# Surrogate-model predictions for real and hypothetical materials

Al2MgBa3P6 (C2/c), aluminum self-interstitial by ML-HSE06 (remark: further charges may be stable) -> (+/0) level relative to the valence band maximum 1.3 eV